Rough figures, taken from calculations and perturbed at random

Q: What does approximate r2SCAN give for the interstitial Ru atom in charge state +3 in ZnO (wurtzite, unpaired electrons: 1) (remark: The search reached its limit of time before it had tried every likely hop, so a lower path is likelier than usual)?
A: The energy barrier for diffusion (excluding formation) (in all three dimensions) is 1.07 eV.

Q: What does approximate HSE06 give for substitutional La on the Zr sublattice next to a La atom occupying a Zr site in ZrSiO4 (I41/amd)?
A: The binding energy of the -2 complex is -0.46 eV.

Task: estimate the approximate HSE06 result for a nearest-neighbor pair of Ca at an Al site and a Be_Al substitution in wurtzite AlN.
Answer: charge-conserving binding energy for Be_Al(0) + Ca_Al(0) → Be_Al–Ca_Al(0) 1.24 eV

Q: What does approximate HSE06 give for Li on the Zn sublattice paired with the Ga_Zn substitutional defect at nearest-neighbour distance in crystalline InGaZnO4, with Ga and Zn ordered in rows?
A: The binding energy with the Fermi level at the valence band's top is -0.16 eV.

Task: estimate the approximate HSE06 result for the C_Si-O_i pair in β-Si3N4 (remark: C_Si–O_i(-4) can rearrange into a lower defect; some electrons of C_Si–O_i(-4) may be the host's own; C_Si–O_i(-4) may not be converged; some electrons of C_Si–O_i(-6) may be the host's own; C_Si–O_i(-6) may not be converged; C_Si–O_i can rearrange into a lower defect).
Answer: thermodynamic charge transition level (-4/-6) from the valence band 6.1 eV

Q: What does approximate HSE06 give for a complex of B at a Ga site and N in place of one As atom in ZB GaAs (remark: B_Ga–N_As(-2) has rearranged away from the named sites)?
A: The E_C − ε(0/-2) is 0.28 eV.

Q: What does approximate HSE06 give for a C atom occupying a N site beside an Al_B substitution in bulk hexagonal BN?
A: The 0/-1 thermodynamic level (from VBM) is 1.98 eV.

Q: What does approximate HSE06 give for a Si vacancy next to an extra, interstitial F atom in SiGe, ordered as zinc blende (the real alloy is random) (remark: v_Si–F_i(0) can rearrange into a lower defect; F_i can rearrange into a lower defect)?
A: The E_B (neutral) is 2.16 eV.

Task: estimate the approximate HSE06 result for S(O) diffusing via V(O) in the 0 charge state in La2O3 (hexagonal) (remark: At the highest saddle the closed shell isn't the lowest electronic state; In r2SCAN a state with 2 unpaired electrons is lower at the lowest form or the saddle, and no path was calculated in it).
Answer: diffusion barrier (within the (0 0 1) plane) 3.37 eV

Q: What does approximate HSE06 give for interstitial copper beside zinc on the aluminum site in α-Al2O3 (remark: Zn_Al–Cu_i can rearrange into a lower defect)?
A: The binding energy (positive if they attract) (Zn_Al(-1) + Cu_i(+2) → Zn_Al–Cu_i(+1)) is 1.27 eV.

Q: What does approximate HSE06 give for Mg on Zr's site next to interstitial H in monoclinic ZrO2 (P21/c)?
A: The neutral complex dissociation energy is 4.41 eV.

Q: What does approximate HSE06 give for the nearest-neighbour pair of a single Si vacancy and an interstitial H atom in HfSiO4 (I41/amd) (remark: the host may rearrange around v_Si–H_i(0))?
A: The 0/-3 ionization level above the VBM is 2.81 eV.